Surrogate-model predictions

Crystal; Theory; Remark; Result
tetragonal Ta4N5(100)/tetragonal Co2B(110) junction; estimated r2SCAN+rVV10; -; work of separation (WoS) 4.35 J m⁻²
cubic LaPb3(110)/chalcopyrite CuInTe2(110) junction; estimated r2SCAN+rVV10; this method failed a lab check: work of separation; work of separation (WoS) 1 J m⁻²
TiSi2(010) (C54 structure) with a Ca(111) overlayer; estimated r2SCAN+rVV10; this method has passed no lab check, and failed one on pairs that react; interfacial cleavage energy 2.03 J m⁻²
TiSi(210) (FeB type) with a W(110) overlayer; estimated r2SCAN+rVV10; this method has passed no lab check, and failed one on pairs that react; interfacial cleavage energy 4.19 J m⁻²
cubic TiC(100)/6H SiC(10-10) junction; estimated r2SCAN+rVV10; this method failed a lab check: work of separation; work of separation (WoS) 3.64 J m⁻²
hexagonal Hf3Al3C5(0001)/cubic LaPt2(100) junction; estimated r2SCAN+rVV10; -; work of separation (WoS) 3.18 J m⁻²
Fm-3m Co2MnGa(100) on P4/mbm Hf3Si2(111); estimated r2SCAN+rVV10; -; work of separation (WoS) 4.27 J m⁻²
rhombohedral Bi2Te3(0001)/rhombohedral CaSnF6(11-20) junction; estimated r2SCAN+rVV10; -; work of separation (WoS) 0.19 J m⁻²
Si-terminated CoSi(111) (FeSi type) with an Os(0001) overlayer; estimated r2SCAN+rVV10; this method has passed no lab check, and failed one on pairs that react; interfacial cleavage energy 4.23 J m⁻²
Pnma SrRuO3(010) on I41/a BaWO4(001); estimated r2SCAN+rVV10; this method failed a lab check: work of separation; work of separation (WoS) 1.54 J m⁻²
Pm-3m LaAlO3(110) on Pbcn CaNb2O6(010); estimated r2SCAN+rVV10; -; work of separation (WoS) 1.93 J m⁻²
Fd-3m LaRh2(100) on Fm-3m Au(100); estimated r2SCAN+rVV10; -; work of separation (WoS) 2.82 J m⁻²
ZrO2(001) (baddeleyite structure) with a Sb(0001) overlayer; estimated r2SCAN+rVV10; this method failed a lab check: a work of adhesion's change between two substrates; interfacial cleavage energy 0.44 J m⁻²
monoclinic Sr2Ru3O10(100)/orthorhombic Au2O3(100) junction; estimated r2SCAN+rVV10; this method failed a lab check: work of separation; work of separation (WoS) 1.36 J m⁻²
cubic SrF2(110)/rhombohedral NaLuS2(10-14) junction; estimated r2SCAN+rVV10; -; work of separation (WoS) 0.86 J m⁻²
NaF(110) (rock salt type) with a Rh(111) overlayer; estimated r2SCAN+rVV10; this method failed a lab check: a work of adhesion's change between two substrates; interfacial cleavage energy 0.61 J m⁻²